Rough figures, taken from calculations and perturbed at random

[approximate DFT (r2SCAN)] SiC in F-43m, S migration by the vacancy mechanism, 3C, on Si's site, paired with a vacancy of Si, charge +1, unpaired electrons: 1: 3D migration barrier = 5.9 eV
[approximate DFT (r2SCAN)] Pt, V_Pt-mediated Ag_Pt diffusion: 3D migration barrier = 0.6 eV
[approximate DFT (r2SCAN)] orthorhombic NiSi in Pnma, V_Si-mediated B_Si diffusion: [0 1 0] migration barrier = 0.82 eV
[approximate DFT (r2SCAN)] GaSb, V_Ga-mediated B_Ga diffusion, q = -3: 3D migration barrier = 2.43 eV
[approximate DFT (r2SCAN)] BN in P63/mmc, As migration by the interstitial mechanism, hexagonal, charge -1: migration energy in the (0 0 1) plane = 0.29 eV
[approximate hybrid DFT (HSE06)] polar orthorhombic HfO2 in Pca2_1, Pd interstitial migration, q = 0: [0 0 1] migration barrier = 1.27 eV
[approximate DFT (r2SCAN)] tetragonal SnO in P4/nmm, Sb interstitial migration, q = -1: migration energy in the (0 0 1) plane = 0.71 eV
[approximate DFT (r2SCAN)] diamond-cubic C in Fd-3m, vanadium interstitial migration, q = 0, unpaired electrons: 1: 3D migration barrier = 1.63 eV